props['ZnCu₃Si₄O₁₂']['ML-estimated highest Γ-point phonon frequency'] = '932 cm⁻¹'
props['Sr₃In₁.₀₆Co₀.₉₄O₆']['ML-estimated highest Γ-point phonon frequency'] = '546 cm⁻¹'
props['NdZnPSe']['ML-estimated highest Γ-point phonon frequency'] = '307 cm⁻¹'
props['YbCr₂As₂']['ML-estimated highest Γ-point phonon frequency'] = '277 cm⁻¹'
props['CdS₀.₄Te₀.₆']['ML-estimated highest Γ-point phonon frequency'] = '282 cm⁻¹'
props['Zn₀.₆₄₅Co₀.₂₁₅Te']['ML-estimated highest Γ-point phonon frequency'] = '216 cm⁻¹'
props['Cu2PdI4Br2']['ML-estimated highest Γ-point phonon frequency'] = '200 cm⁻¹'
props['GdBeAl [Pnma]']['ML-estimated highest Γ-point phonon frequency'] = '412 cm⁻¹'